Surrogate-model predictions

NdGa2(10-11) (P6/mmm) deposited on TbPO4(110) (I4_1/amd) by ML-estimated r2SCAN+rVV10 (remark: this method failed a lab check: work of separation) => interfacial work of separation 1.02 J/m^2
Pm-3m NiAl(110) on Pm-3m TiTc(110) by ML-estimated r2SCAN+rVV10 => interfacial work of separation 4.01 J/m^2
Pm-3m AuZn(110) on Cmcm NbB(001) by ML-estimated r2SCAN+rVV10 => interfacial work of separation 3.27 J/m^2
LiPd(10-10) (P-6m2) deposited on Mo2B(211) (I4/mcm) by ML-estimated r2SCAN+rVV10 => interfacial work of separation 3.69 J/m^2
MoSi2(001) (I4/mmm) deposited on Hf2Ge(101) (I4/mcm) by ML-estimated r2SCAN+rVV10 => interfacial work of separation 3.47 J/m^2
SrHg(110) (Pm-3m) deposited on TiO2(112) (I4_1/amd) by ML-estimated r2SCAN+rVV10 (remark: this method failed a lab check: work of separation) => interfacial work of separation 1.16 J/m^2
FePt(001) (P4/mmm) deposited on SrMoO4(001) (I4_1/a) by ML-estimated r2SCAN+rVV10 (remark: this method failed a lab check: work of separation) => interfacial work of separation 1.47 J/m^2
Pm-3m LaMg(100) on P6/mmm LaGa2(10-12) by ML-estimated r2SCAN+rVV10 => interfacial work of separation 2.11 J/m^2
CsICl2(01-12) (R-3m) deposited on MoS2(0001) (P6_3/mmc) by ML-estimated r2SCAN+rVV10 => interfacial work of separation 0.2 J/m^2
Fm-3m Rb2O(111) on Pm-3m CsCl(110) by ML-estimated r2SCAN+rVV10 => interfacial work of separation 0.23 J/m^2
VRh3(100) (Pm-3m) deposited on ZrS2(0001) (P-3m1) by ML-estimated r2SCAN+rVV10 (remark: this method failed a lab check: work of separation) => interfacial work of separation 2 J/m^2
CuInS2(103) (I-42d) deposited on CuGaSe2(103) (I-42d) by ML-estimated r2SCAN+rVV10 => interfacial work of separation 1.47 J/m^2
Cu3Au(111) on AlN(11−20) (wurtzite structure) by ML-estimated r2SCAN+rVV10 (remark: this method failed its lab check) => interfacial work of separation 1.63 J/m^2
As2Se3(010) (P2_1/c) deposited on KErS2(10-14) (R-3m) by ML-estimated r2SCAN+rVV10 => interfacial work of separation 0.38 J/m^2
HoTl(100) (Pm-3m) deposited on Au(111) (Fm-3m) by ML-estimated r2SCAN+rVV10 => interfacial work of separation 3.2 J/m^2
Na(110) on HfO2(001) (baddeleyite type) by ML-estimated r2SCAN+rVV10 (remark: this method failed a lab check: a work of adhesion's change between two substrates) => interfacial work of separation 0.92 J/m^2
KLaTe2(11-20) (R-3m) deposited on Sr2ZnN2(001) (I4/mmm) by ML-estimated r2SCAN+rVV10 => interfacial work of separation 0.61 J/m^2
Co(0001) (P6_3/mmc) deposited on CaMg2N2(0001) (P-3m1) by ML-estimated r2SCAN+rVV10 (remark: this method failed a lab check: work of separation) => interfacial work of separation 1.35 J/m^2
W(110) (Im-3m) deposited on LaCuO3(01-12) (R-3c) by ML-estimated r2SCAN+rVV10 => interfacial work of separation 5.96 J/m^2
Hf2S(10-12) (P6_3/mmc) deposited on CdSiAs2(110) (I-42d) by ML-estimated r2SCAN+rVV10 (remark: this method failed a lab check: work of separation) => interfacial work of separation 2.69 J/m^2
I4/mcm Ta2Si(112) on P6/mmm YCo5(0001) by ML-estimated r2SCAN+rVV10 => interfacial work of separation 5.52 J/m^2
SnTe(110) (Fm-3m) deposited on BiPO4(10-10) (P3_121) by ML-estimated r2SCAN+rVV10 => interfacial work of separation 0.41 J/m^2
Ru2B3(10-10) (P6_3/mmc) deposited on CdSe(110) (F-43m) by ML-estimated r2SCAN+rVV10 (remark: this method failed a lab check: work of separation) => interfacial work of separation 1.42 J/m^2
HfC(100) (Fm-3m) deposited on Ba2SnO4(001) (I4/mmm) by ML-estimated r2SCAN+rVV10 (remark: this method failed a lab check: work of separation) => interfacial work of separation 0.64 J/m^2
YZn(100) (Pm-3m) deposited on Au(111) (Fm-3m) by ML-estimated r2SCAN+rVV10 => interfacial work of separation 3.5 J/m^2
Ca4As2O(001) (I4/mmm) deposited on GaSb(110) (F-43m) by ML-estimated r2SCAN+rVV10 => interfacial work of separation 0.46 J/m^2
Fm-3m ZrC(100) on Fm-3m TiN(100) by ML-estimated r2SCAN+rVV10 => interfacial work of separation 1.44 J/m^2
Cmcm Nb2B3(010) on Fm-3m CaF2(111) by ML-estimated r2SCAN+rVV10 (remark: this method failed a lab check: work of separation) => interfacial work of separation 0.89 J/m^2
BaNiO3(11-20) (P6_3/mmc) deposited on TlBiTe2(10-14) (R-3m) by ML-estimated r2SCAN+rVV10 => interfacial work of separation 0.8 J/m^2
RuB2(110) (Pmmn) deposited on Si3Ge(110) (P-4m2) [diamond structure (100)] by ML-estimated r2SCAN+rVV10 (remark: this method failed a lab check: work of separation) => interfacial work of separation 2.57 J/m^2
Pt(111) (Fm-3m) deposited on SiO2(110) (I-42d) by ML-estimated r2SCAN+rVV10 (remark: this method failed a lab check: work of separation) => interfacial work of separation 1.5 J/m^2
Li(110) (Im-3m) deposited on CaTi2O4(001) (Cmcm) by ML-estimated r2SCAN+rVV10 => interfacial work of separation 1.29 J/m^2